Source of all values: a machine-learned model estimating the named method's output, not calculations or measurements. Some random noise has been added.

The ML-predicted r2SCAN segregation energy (energy change on moving the dopant from inside the semiconductor to its most stable interface site) for a single B atom replacing Ge at an interface site in the Os/Ge(111) stack (remark: an idealized interface) is about -0.7 eV.
The ML-predicted r2SCAN result for the segregation energy (energy change on moving the dopant from inside the semiconductor to its most stable interface site) of an interstitial Pd atom at an interface site in the YPt2 (relaxed from COD 2310882)/Si(110) stack (remark: an idealized interface) is -1.5 eV.
Within ML-predicted r2SCAN, the film-substrate work of separation (including relaxation, with the impurity remaining on the surface where it is more stable) for Pb(111) on rhombohedral trifluoride-type AlF3(01-12) with H at 3/4 monolayer coverage where the two meet (remark: not checked against measurements) comes to 0.1 J/m2.
As for a single Fe interstitial attached to a cluster of three Sb substituted next to a vacancy in germanium, the trapping energy (energy released when the neutral cluster binds one more neutral interstitial) with ML-predicted HSE06 comes out at about 2.3 eV.
Method: ML-predicted r2SCAN+rVV10; property: relaxed adhesion energy (work per area to split the interface, minimized over which surface keeps the impurity); structure: AgMg(110)/IrO2(100) (rutile structure) with S at a dose of 5.9e14 cm^-2 between film and substrate (remark: this method has passed no lab check, and failed one on pairs that react); value: 2.48 J/m2.
If you need the segregation energy (negative when the best interface site is more stable than a site inside the semiconductor) for the Al_i defect at the Cd/Si(110) interface (remark: an idealized interface), ML-predicted r2SCAN gives -2.1 eV.
Note on Ce(111) on TiSi2(111) (C54 structure) with C at 13.4 atoms per nm² trapped beneath the film (remark: this method has passed no lab check, and failed one on pairs that react): interfacial work of separation with ML-predicted r2SCAN+rVV10 is about 1.5 J/m2.
Checked the ML-predicted HSE06 defect-pair binding energy (all species neutral, positive for attraction) for the 1NN complex of Co on the Al sublattice with an extra Pd atom between lattice sites in zinc-blende AlAs and got about 1.2 eV.
Note that the ML-predicted HSE06 pair stabilization energy (energy saved by combining two neutral defects into a neutral complex) for Bi at a site normally held by Se with Al on the W sublattice as its nearest neighbour in monolayer WSe2 is about 1.01 eV.
